Neural-network predictions for known or invented materials (not simulated directly):

ML-r2SCAN+rVV10 run on carbon in P63/mmc, dilute substitutional B atom finished: solution energy relative to the elemental solute = 1.0 eV
ML-r2SCAN+rVV10 run on melt-quenched amorphous Si0.76B0.13Al0.11OxNy (N/(N+O) = 0.33) (remark: a learned potential made the glass) finished: modulus of elasticity in tension = 116 GPa
ML-r2SCAN run on Br-doped Ag at 900 K finished: ΔG_seg (bulk → GB) = -0.5 eV
ML-PBEsol run on Rh3LaIn in P213 finished: bulk modulus = 141 GPa
ML-r2SCAN with HSE06 band edges run on ZrZn2 contact on GaN(0001) (remark: this method failed a lab check) finished: Ec − EF at the interface = 0.4 eV
ML-r2SCAN+rVV10 with HSE06 band edges run on LuGa7Al8As8P8 in P1, As vacancy (remark: further charges may be stable) finished: acceptor ionization energy (0/-1) = 1.1 eV
ML-r2SCAN with HSE06's shift run on melt-quenched amorphous As13Ga7Te80 (remark: a learned potential made the glass; this method failed a lab check) finished: predicted optical band gap (Tauc) = 0.6 eV
ML-r2SCAN+rVV10 run on In2Pb7S10 in P4/mmm, (310) surface plane finished: surface energy per unit area = 0.4 J m-2
ML-r2SCAN run on a-Al15Hf5W80 (remark: a learned potential made the glass; the modulus is about 15% above a fully relaxed glass's) finished: modulus of elasticity in tension = 209 GPa
ML-r2SCAN+rVV10 with HSE06 band edges run on body-centered tetragonal In(110)/Ruddlesden-Popper Ba2ZrS4(001) interface (remark: this method failed a lab check) finished: Ec − EF at the interface = -0.4 eV
ML-G0W0 with spin-orbit coupling run on SrPb2O2Br2 in C2/m finished: predicted band gap Eg = 3.9 eV
ML-r2SCAN with HSE06 band edges run on La3YMg9Sc3N13 in Pmmm, La vacancy, under the most favorable growth conditions for the defect (remark: further charges may be stable) finished: E_form (EF at midgap) = 3.7 eV
ML-r2SCAN run on SrCuIr4Sb4 in P4/mmm finished: bulk modulus = 127 GPa
ML-r2SCAN run on CuHgTeBr in Pmma finished: predicted band gap Eg = 1.0 eV
ML-r2SCAN+rVV10 with HSE06 band edges run on Pnma Ca2Sn(001) on P63/mmc GaS(0001), fit 2 finished: ΔEv (Ca2Sn relative to GaS) = 2.3 eV
ML-r2SCAN+rVV10 with HSE06 band edges run on wurtzite-stannite Cu2MgSiSe4(010)/tetragonal MgH2(101) heterojunction finished: ΔEv (Cu2MgSiSe4 relative to MgH2) = 1.7 eV
ML-r2SCAN run on ScRh on Si(110), with segregated F finished: interfacial energy = -0.8 J m-2
ML-r2SCAN+rVV10 run on amorphous Si28Sb14Ta13S45 (remark: a learned potential made the glass) finished: modulus of elasticity in tension = 33 GPa
ML-HSE06+SOC run on In0.5Ga0.5As0.3125P0.6875/SiGe (Ge fraction 0.1875) heterojunction, strained to Si0.25Ge0.75 (001) (remark: this method failed a lab check) finished: ΔEc (Si0.8125Ge0.1875 relative to In0.5Ga0.5As0.3125P0.6875) = -0.5 eV
ML-r2SCAN+U run on Tl2UF2Br4 in C2/m finished: effective mass of holes = 14 m_e
ML-r2SCAN run on Y6Nb2ON2 in C2/m finished: ωp = 2.1 eV
ML-r2SCAN run on MnGe in I41/a, (110) surface finished: surface energy per unit area = 0.9 J m-2
ML-HSE06+SOC run on AlGaAs (Al fraction 0.125)/In0.25Al0.5625Ga0.1875As0.3125P0.6875 heterojunction, strained to GaAs (001) (remark: this method failed a lab check) finished: ΔEc (In0.25Al0.5625Ga0.1875As0.3125P0.6875 relative to Al0.125Ga0.875As) = 0.0 eV
ML-r2SCAN+rVV10 run on ordered CaTe0.25Se0.75 in R-3m finished: formation energy = -2.2 eV/atom
ML-r2SCAN run on Mn4Fe2PdSi in P-4m2 finished: formation energy = -0.2 eV/atom
ML-HSE06, on the structure from r2SCAN run on magnesium gallium sulfide in I-4 finished: electronic contribution to the dielectric constant = 4.7
ML-r2SCAN run on MgIrGe3 in I4mm (remark: without LO-TO splitting) finished: ω_max(Γ) = 280 cm⁻¹
ML-r2SCAN run on SnPN3 in P21, 300 K finished: κL (isotopically pure) = 14 W m⁻¹ K⁻¹
ML-r2SCAN run on Nb-doped Ru at 400 K finished: ΔG_seg (bulk → GB) = -0.3 eV
ML-r2SCAN run on ordered AuIn0.5Ga0.5 in Pmmn finished: rigidity modulus = 20 GPa
ML-r2SCAN run on TlNaO2 in R-3m, (01-12) surface plane finished: surface energy per unit area = 0.8 J m-2
ML-r2SCAN+rVV10 with HSE06 band edges run on Cu3Au(111)/monolayer PtS2 (remark: this method failed a lab check) finished: Ec − EF at the interface = 1.0 eV